Estimated by a model fitted to DFT

ML-HSE06 hybrid DFT predicts that the Bi-Sn pair (Bi$_{\mathrm{C}}$–Sn$_{\mathrm{C}}$) in 4H-SiC (remark: shallow levels aren't counted) has a trap level E$_{t}$ − E$_{v}$ (+2/+3) of 0.1 eV.
estimated r2SCAN meta-GGA gives migration of the S$_{\mathrm{O}}$–V$_{\mathrm{O}}$ pair in monoclinic HfO$_{2}$ (q = -2) a migration barrier of 3.39 eV.
ML-estimated HSE06 hybrid DFT gives Re on Zr's site next to Sc on Zr's site in monoclinic ZrO2 (P21/c) (remark: shallow levels aren't counted) a trap level E$_{t}$ − E$_{v}$ (+1/+2) of 2.36 eV.